Compound  Symmetry  Method  Remark  Result
EuSi2 on Si(001)  -  ML-DFT-r2SCAN  -  specific interfacial energy 1.17 J/m^2
orthorhombic rubidium zirconate (Rb2ZrO3)  Pnma  ML-DFT-r2SCAN  without LO-TO splitting  maximum zone-center phonon frequency (no LO-TO splitting) 741 cm-1
B0.63C0.24Ca0.1Ba0.03 glass (density 2.797 g/cm³)  -  ML-r2SCAN+rVV10  a learned potential made the glass  formation energy E_f 0.02 eV/atom
trigonal Ta3SeBr3Cl4  P3m1  ML-r2SCAN+rVV10  -  CBM effective mass 3.3 m_0